Properties predicted by machine learning for materials that may not exist (not calculations)

Ca5Zr18RhC3O3 (No. 99) was studied in ML-DFT-r2SCAN, where its bulk resistivity at room temperature equals 68 μΩ cm.
A (0 1 0)-oriented surface of Ca3Cu2P3 (No. 71) was studied in ML-RPBE, where its E_ad of H using RPBE equals -0.36 eV.
Within ML-r²SCAN+rVV10, β-SiB3 (100) on an orthorhombic Ag2SeO4 (011) substrate (remark: this method failed a lab check) is found to have a work of interfacial separation of 3.69 J/m2.
Within ML-DFT-r2SCAN, ZnFe2O4 (P3m1) is found to have a high-frequency dielectric constant ε_∞ (r2SCAN) of 5.78.